Approximate values from a learned model

| compound | space group | functional | remark | result |
|---|---|---|---|---|
| amorphous La71Al29 oxynitride with 84% N | - | ML-r2SCAN meta-GGA | a learned potential made the glass | static dielectric constant ε0 26 |
| Fr2SbBr2Cl2O2 | C2/m, no. 12 | ML-r2SCAN meta-GGA | - | electron band mass 3 m_0 |
| a-Si21.7Sc13.9O64.3 | - | an ML model of a learned potential | - | mass density ρm 2.7 g/cc |
| K2Mg3Ge7Se19 | P63mc | ML-r2SCAN+rVV10 | - | estimated band gap 1.5 eV |
| a-Sn16.1Ga13.1Zn8.1In1.2O61.6 | - | ML-r2SCAN meta-GGA | a learned potential made the glass | static dielectric constant ε0 14 |
| ZrSi2(010)/GeAsSe(001) interface | - | ML-r2SCAN+rVV10 | this method failed a lab check | work of separation 1.6 J/m2 |
| BeSiAs2 | Pmma, no. 51 | ML-r2SCAN meta-GGA | - | rigidity modulus 59 GPa |
| RbCoPu2S4 (010) | Cmcm, no. 63 | ML-r2SCAN meta-GGA | - | surface energy γ 0.4 J/m2 |
| amorphous Al63Hf37 oxide | - | ML-r2SCAN with HSE06's shift | a learned potential made the glass; this method failed a lab check | estimated optical band gap (Tauc) 5.8 eV |
| Cs2YBiTe | Pbcm, no. 57 | ML-HSE06 with spin-orbit coupling where it matters, averaged at 300 K, over all directions | - | ⟨mh*⟩ (HSE06) 0.7 m_0 |
| La3Mg3CuPt6 (110) | Pc, no. 7 | ML-r2SCAN meta-GGA | - | electron work function 3.4 eV |
| Sr2CaReO6 | P2/m, no. 10 | ML-r2SCAN meta-GGA | - | intraband plasma frequency 0.7 eV |